Machine-learning estimates, not calculations

Calculations on migration of the Be_Zr–V_Zr pair in monoclinic ZrO2 (net charge -6) with surrogate r2SCAN yield a migration barrier of 1.92 eV.

With ML-predicted HSE06, we obtain for interstitial niobium diffusion in zinc-blende ZnSe (triply positive) a migration barrier of 1.3 eV.